| Compound | Symmetry | Functional | Remark | Predicted band gap [eV] |
|---|---|---|---|---|
| RbBiZn2Cl8 | R-3 | ML-HSE06 hybrid DFT | - | 4.59 |
| PbV2O4 | Pbcm | ML-HSE06 hybrid DFT | - | 1.90 |
| RbSF | I4mm | ML-HSE06 hybrid DFT | - | 3.56 |
| CsKLiH3 | P2_1/m | ML-HSE06 hybrid DFT | - | 3.99 |
| MgTa2O6 | C2/m | ML-HSE06 hybrid DFT | - | 5.60 |
| Ce2SmUO8 | Pmmm | ML-HSE06 hybrid DFT | 4f levels left out | 1.86 |
| Cu2AuGaRu4 | I-42m | ML-HSE06 hybrid DFT | - | 0.00 |
| As2NHF4 | P2_1/c | ML-HSE06 hybrid DFT | - | 5.62 |